Surrogate-model predictions for materials that may not exist (not first-principles results):

We ran ML-r²SCAN+rVV10 on SmMoO4Br (I212121) (remark: 4f levels left out) and found that its predicted band gap is 2.28 eV.